At the ML-r²SCAN level, Mg6Pt2Zn [Immm, #71] shows a smallest principal plasma frequency of 4.2 eV.
At the ML-r²SCAN level, Ni2PdGa8 [C2/m, #12] shows a smallest principal plasma frequency of 4.6 eV.
According to ML-r²SCAN, W4Ta5Zn [P4/mmm, #123] has a smallest principal plasma frequency of 3.2 eV.
According to ML-r²SCAN, Ca2ZnGa3 [Cm, #8] has a smallest principal plasma frequency of 3.3 eV.
At the ML-r²SCAN level, VPd9Ag2 [P4/mmm, #123] shows a smallest principal plasma frequency of 2.7 eV.
At the ML-r²SCAN level, CaAgZnAs2 [I-4m2, #119] shows a smallest principal plasma frequency of 3.5 eV.
At the ML-r²SCAN level, Ba10Sr3La2Co4Cu6 [P4/mbm, #127] shows a smallest principal plasma frequency of 1.1 eV.
At the ML-r²SCAN level, Sc2VGe6 [R-3m, #166] shows a smallest principal plasma frequency of 2.4 eV.
According to ML-r²SCAN, Y2Ir8Os2PtRh [P1, #1] has a smallest principal plasma frequency of 2.6 eV.
According to ML-r²SCAN, Ca2PtCuMg4 [Amm2, #38] has a smallest principal plasma frequency of 3.8 eV.
According to ML-r²SCAN, Hf4AlSnSi2 [Amm2, #38] has a smallest principal plasma frequency of 2.7 eV.
According to ML-r²SCAN, ScB3 [P4/m, #83] has a smallest principal plasma frequency of 2.3 eV.
According to ML-r²SCAN, NdCo3Ga2 [Fmm2, #42] has a smallest principal plasma frequency of 1.6 eV.
At the ML-r²SCAN level, Ni12AlSn3 [P4/mmm, #123] shows a smallest principal plasma frequency of 1.8 eV.
According to ML-r²SCAN, Rh3In2 [P4/mbm, #127] has a smallest principal plasma frequency of 2.9 eV.
According to ML-r²SCAN+rVV10, Ba4AlAs4 [P-6, #174] has a smallest principal plasma frequency of 0.9 eV.
According to ML-r²SCAN, Mg3Pd3Al [C2/m, #12] has a smallest principal plasma frequency of 4.9 eV.
At the ML-r²SCAN level, PrVGe2 [Cmmm, #65] shows a smallest principal plasma frequency of 1.5 eV.
According to ML-r²SCAN, Ag2HgGeO4 [Fmm2] has a smallest principal plasma frequency of 0.3 eV.
At the ML-r²SCAN level, InTi3Ga3 [P63/m, #176] shows a smallest principal plasma frequency of 1.9 eV.
At the ML-r²SCAN level, Ca8Ga9Ni4Sb3 [I-4m2, #119] shows a smallest principal plasma frequency of 1.4 eV.
According to ML-r²SCAN, Cu2IrPd5 [Pbam, #55] has a smallest principal plasma frequency of 3.9 eV.
According to ML-r²SCAN, Sr3Ti2Al4 [C2/m] has a smallest principal plasma frequency of 0.9 eV.
According to ML-r²SCAN+rVV10, V2Te3Se [C2/m, #12] has a smallest principal plasma frequency of 1.2 eV.